| formula | space group | functional | VB1–VB2 splitting in the spin channel of the VBM [eV] |
|---|---|---|---|
| SrZnRuO6 | P312, #149 | ML-r2SCAN+U | 0.06 |
| Mn2VO3(AsO4) | Cm, #8 | ML-r2SCAN+U | 0.22 |
| K3Cr2Cl9 | P63/mmc, #194 | ML-DFT (r2SCAN) | 0.00 |
| Rb2Mn4Cu4Cl21 | P21, #4 | ML-r2SCAN+U+rVV10 | 0.01 |
| MgPtIrO6 | P312 | ML-DFT (r2SCAN) | 0.04 |
| ordered Er3Al0.5In0.5NiS7 | C2, #5 | ML-DFT (r2SCAN) | 0.02 |
| BaCr2O6 | P-1 | ML-r2SCAN+U | 0.05 |
| La2MnSnO6 | P21/c | ML-r2SCAN+U | 0.02 |
| U3Co3Sn6Pd3O26 | Cc, #9 | ML-r2SCAN+U | 0.02 |
| KRhCoF6 | Imma, #74 | ML-r2SCAN+U | 0.07 |
| Sn2Cu2HfS4 | C2/m | ML-DFT (r2SCAN) | 0.22 |
| Ge7H5MnNO5 | P21/c, #14 | ML-r2SCAN+rVV10 | 0.01 |
| Pu2SrF8 | C2/m, #12 | ML-DFT (r2SCAN) | 0.01 |
| Mn5Ge4Pb6F40 | P21/c, #14 | ML-r2SCAN+rVV10 | 0.01 |
| RbAgMnCl4 | P21/m, #11 | ML-r2SCAN+U+rVV10 | 0.02 |
| K6CuTi2O8 | P-1 | ML-DFT (r2SCAN) | 0.63 |